Estimates, from a fitted model

Columns: ML-estimated formation enthalpy [eV/atom]; ML-estimated coefficient of thermal expansion [10⁻⁶/K]; ML-estimated volume per atom [Å³]; ML-estimated characteristic Debye temperature [K]; ML-estimated shear modulus G [GPa]
S<sub>14</sub>YZr, -0.73 17.4 25.0 227 10.7
Ta<sub>0.75</sub>Nb<sub>0.25</sub>P<sub>0.83</sub> (I4<sub>1</sub>md, No. 109), -0.91 7.2 15.98 428 115
BiCl<sub>3</sub>H<sub>3</sub>N, -0.67 24.8 17.16 194 9.9
In<sub>5</sub>S<sub>6</sub>, -0.67 15.0 22.8 223 19.8
Na2SbS3, -0.87 27.5 24.1 231 12.5
Ca4Mg2Ge3, -0.65 16.2 24.7 374 35.5
F<sub>4</sub>Os, -1.68 18.5 13.26 223 17.0
Au<sub>3</sub>Si<sub>2</sub>, -0.04 14.7 16.85 199 32.7
CoH3, 0.09 15.8 5.81 644 68
Cl<sub>6</sub>NaPrRb<sub>2</sub> (Fm-3m, No. 225), -2.43 32.1 31.1 190 10.0
NaO<sub>6</sub>TaTl<sub>2</sub>, -1.79 12.2 13.07 322 53
Cu<sub>3</sub>F<sub>14</sub>GeS<sub>2</sub>, -1.83 23.0 13.87 227 9.9
IOTb, -3.00 17.4 24.0 204 24.4
Nd0.1Gd0.9CoO2.968, -2.62 9.4 10.69 481 96
Na<sub>7</sub>PS<sub>6</sub>, -1.19 30.6 22.1 294 13.4
K<sub>3</sub>O<sub>8</sub>Sb<sub>2</sub>Sc, -2.27 15.9 15.07 401 39.9